ML-r²SCAN predicts that an isolated Sn impurity in A15 columbium has an enthalpy of dissolution of the solute from its elemental form of -1.00 eV.
ML-HSE predicts that RbLi3(O2)2 (C2/m) has a clamped-ion dielectric permittivity ε(∞) of 2.51.
ML-r2SCAN+rVV10 with HSE06 band edges predicts that ZrGeTe4(010) (Cmc21) contacted by MoO2(101) (P42/mnm) (remark: this method failed a lab check) has an Ec − EF at the interface of 0.29 eV.
ML-r2SCAN with HSE06 band edges predicts that Si on O's site in LaSi2Ge2BiO11 (P2/c) (remark: further charges may be stable) has a (+1/0) thermodynamic transition level above the valence band edge of 2.95 eV.